A fitted model's guesses for materials that may not exist (not first-principles results):

Na3Y3O8H4 [#9]
functional: ML-DFT (r2SCAN)
hole mass: 7 m_e

NbLa6AsO12 [#111]
functional: ML-r2SCAN+rVV10
hole mass: 4 m_e

Hg5Na8K12As10S40 [#1]
functional: ML-r2SCAN+rVV10
hole mass: 6 m_e

Lu2Ca2AgAsS4 [#12], carriers: holes
functional: ML-HSE06 with spin-orbit coupling where it matters, averaged at 300 K, over all directions
mean hole mass in HSE06: 0.4 mₑ

Na2SrPaO(PO4)2 [Pnma]
functional: ML-r2SCAN+U
hole mass: 47 m_e

thallium cerium uranium sulfide Tl3Ce3US8 [#166]
functional: ML-r2SCAN+rVV10
hole mass: 22 m_e

C5H10N2O6 [#4]
functional: ML-r2SCAN+rVV10
hole mass: 9 m_e

strontium gallium selenide SrGa2Se4 [#97]
functional: ML-r2SCAN+rVV10
hole mass: 0.8 m_e